Fm-3m Ag(110) on Pn-3m SiC2N4(110) was studied in ML-r2SCAN+rVV10 (remark: this method failed a lab check), where its interface separation energy equals 0.51 J m⁻².